# Neural-network predictions for known or invented materials (not simulated directly)

With ML-r2SCAN meta-GGA, we obtain for HfCoGe (hafnium cobalt germanide) (space group #189) a stiffness matrix element C12 of 91 GPa.